Rough figures, taken from calculations and perturbed at random

approximate HSE06 predicts that Ca on the Hf sublattice and the Li interstitial on neighbouring sites in monoclinic HfO2 (P21/c) (remark: some electrons of Li_i(-1) may be the host's own) has a binding energy (Fermi level at the conduction band's bottom) of 0 eV.
approximate HSE06 predicts that the Se_Si-N_i complex in diamond cubic Si (Fd-3m) has a binding energy (positive if they attract) (Se_Si(+1) + N_i(0) → Se_Si–N_i(+1)) of 2.06 eV.